About these data: all values are estimated by a machine-learned model of the named method and are neither calculated nor measured. Some random noise has been added.

If ML-r2SCAN+rVV10 is used for a film of RuAl(110) on W2C(101) (ζ-Fe2N structure) with 5.9 atoms of O per square nanometre at the interface (remark: this method has passed no lab check, and failed one on pairs that react), the resulting relaxed separation work is 2.24 J/m2.
In this work, the total binding energy for a single InBe3V defect in Ge (Fd-3m) (remark: all defects neutral) at the ML-HSE06 level is 2.9 eV.
For one N atom in place of a host Ge atom at the Tl (hcp)/Ge(110) interface (remark: an idealized interface), ML-r2SCAN gives the segregation energy (final minus initial energy as the dopant leaves the semiconductor interior for the best interface site) as -1.38 eV.
Density functional theory with ML-HSE06 puts the binding energy (energy released when two neutral defects form a neutral pair) for Pt substituting for Si adjacent to an interstitial N atom in Si (Fd-3m) at 1.2 eV.
Density functional theory with ML-r2SCAN puts the relaxed film-substrate work of separation for an interface holding O at a coverage of 0.33 ML between Cu(111) and In2O3(01-12) (corundum structure) (remark: not checked against measurements) at 1.3 J/m2.
Within ML-r2SCAN, the dopant segregation energy for the C_i defect where Pd (fcc) meets Si(111) (remark: an idealized interface) comes to about -1.2 eV.
The defect-pair binding energy (all species neutral, positive for attraction) for Nb at an interstitial site paired with a single Cl atom replacing Si at nearest-neighbour distance in silicon, according to ML-HSE06, is 2.0 eV.
For reference, the ML-r2SCAN energy of segregation (dopant at the optimal interface site minus dopant in the semiconductor) for the Mg_Si substitutional defect where NbCr2 meets Si(111) (remark: an idealized interface) is about -2.99 eV.
As for the W interstitial at the buried interface of Zr5Ge3-covered Si(110) (remark: an idealized interface), the bulk-to-interface transfer energy (dopant energy at the best interface site minus that in the semiconductor) with ML-r2SCAN comes out at -2.39 eV.
For the Sc interstitial in the first coordination shell of the As-on-O substitution in θ-Al2O3, the binding energy (neutral pair relative to its separate neutral parts, positive if bound) at the ML-HSE06 level of theory is 4.48 eV.
The value we adopt for the ML-HSE06 pairwise binding energy of interstitial Zr and Sn substituting for Si on neighbouring sites in SiGe, ordered as zinc blende (the real alloy is random) (remark: all defects neutral) is 0.2 eV.
In the case of an interstitial Mn atom at an interface site in the CaGe/SiGe(001) stack (remark: an idealized interface), the segregation energy (final minus initial energy as the dopant leaves the semiconductor interior for the best interface site) from ML-r2SCAN is about -1.18 eV.
Here the binding energy (cost of moving the two defects far apart, all species neutral) for the first-neighbour pair formed by an extra Mo atom between lattice sites and the Ta_i defect in germanium is given by ML-HSE06 as 1.2 eV.
